Machine-learning estimates, not calculations

Formula & Symmetry & System & Method & Remark & Result \\
\hline
hafnium oxide (HfO2) & Pca21, no. 29 & (Li_i + Se_O) complex & ML-HSE06 & - & pairing energy (isolated defects minus complex) for Se_O (q = +6) + Li_i (q = +1) → (Se_O-Li_i) (q = +7) -0.74 eV \\
4H-SiC & - & defect pair of interstitial vanadium and Si on the C site & estimated HSE06 & - & pairing energy (isolated defects minus complex) for E_F at midgap 0.89 eV \\
zinc blende Si0.5Ge0.5 & - & (Fe_i + Ag_Si) complex, ordered alloy structure & estimated HSE06 & - & pairing energy (isolated defects minus complex) for Ag_Si (q = -2) + Fe_i (q = 0) → (Ag_Si-Fe_i) (q = -2) 0.52 eV \\
monoclinic ZrO2 & P21/c & Si on Zr's site next to W on Zr's site & estimated HSE06 & shallow levels aren't counted & transition level ε(2-/3-) measured from the VBM 5.19 eV \\
Si & - & (Na_i + Na_i) complex & ML-estimated HSE06 & - & pairing energy (isolated defects minus complex) for E_F at the CBM -0.03 eV \\
θ-Al2O3 & C2/m, no. 12 & Sc interstitial migration, q=+3 & ML-predicted r2SCAN & - & migration barrier 1.1 eV \\
C & Fd-3m & Zn on C's site next to interstitial C & ML-estimated HSE06 & shallow levels aren't counted & transition level ε(1-/2-) measured from the VBM 4.18 eV \\
2H-WSe2 & P63/mmc, no. 194 & (Cl_i + Sc_W) complex & ML-HSE06 & shallow levels aren't counted & transition level ε(0/1-) measured from the VBM 0.32 eV \\
indium phosphide (InP) & - & Al interstitial migration, q=+1 & ML-estimated r2SCAN & - & migration barrier 1.27 eV \\
wurtzite AlN & P63mc & Ca on Al's site next to Mn on Al's site & ML-HSE06 & shallow levels aren't counted & transition level ε(0/1-) measured from the VBM 1.86 eV \\
gallium arsenide (GaAs) & - & (Ni_i + Ag_Ga) complex & ML-estimated HSE06 & - & pairing energy (isolated defects minus complex) for Ag_Ga (q = -2) + Ni_i (q = 0) → (Ag_Ga-Ni_i) (q = -2) 0.33 eV \\
α-quartz SiO2 & - & (Na_Si + B_Si) complex & estimated HSE06 & - & pairing energy (isolated defects minus complex) for B_Si (q = -1) + Na_Si (q = 0) → (B_Si-Na_Si) (q = -1) 2.14 eV \\
bixbyite In2O3 & Ia-3 & Lu on In's site next to interstitial N & ML-predicted HSE06 & - & pairing energy (isolated defects minus complex) for Lu_In (q = 0) + N_i (q = +2) → (Lu_In-N_i) (q = +2) 0.2 eV \\
rutile SnO2 & - & (Zr_Sn + Sr_Sn) complex & ML-estimated HSE06 & shallow levels aren't counted & transition level ε(1-/2-) measured from the VBM 1.41 eV \\
monoclinic Ga2O3 & - & (Ta_Ga + Cl_O) complex & estimated HSE06 & shallow levels aren't counted & transition level ε(2+/1+) measured from the VBM 3.21 eV \\
gallium antimonide (GaSb) & - & (Zr_Ga + N_Sb) complex & surrogate HSE06 & - & pairing energy (isolated defects minus complex) for E_F at the VBM 0.36 eV \\
bixbyite Sc2O3 & Ia-3, no. 206 & Sb interstitial migration, q=-1 & ML-predicted r2SCAN & - & migration barrier 1.31 eV \\
α-quartz GeO2 & P3121 & vacancy of Ge next to interstitial Mn & ML-estimated HSE06 & - & pairing energy (isolated defects minus complex) for V_Ge (q = -4) + Mn_i (q = +1) → (V_Ge-Mn_i) (q = -3) 5.07 eV \\
alpha-SnO & P4/nmm & F on O's site next to interstitial C & estimated HSE06 & shallow levels aren't counted & transition level ε(3+/1+) measured from the VBM 0.18 eV \\
ordered Hf0.5Zr0.5O2 & Pc, no. 7 & (Si_Hf + Sb_Hf) complex, ordered alloy structure & surrogate HSE06 & - & pairing energy (isolated defects minus complex) for E_F at midgap 0.42 eV \\
indium gallium zinc oxide (InGaZnO4) & P2/m, no. 10 & (Sb_Ga + Al_Ga) complex, ordered alloy structure & ML-HSE06 & - & pairing energy (isolated defects minus complex) for neutral pair from neutral constituents 0.05 eV \\
wurtzite BeO & - & (H_i + Zr_Be) complex & ML-estimated HSE06 & - & pairing energy (isolated defects minus complex) for E_F at midgap 2.16 eV \\
hcp Ti & P63/mmc, no. 194 & migration of the Li_Ti–V_Ti pair & ML-estimated r2SCAN & - & migration barrier 0.71 eV \\
AlAs & F-43m & Si migration by the interstitial mechanism, zinc-blende, charge 0 & ML-estimated HSE06 & - & migration barrier 0.92 eV \\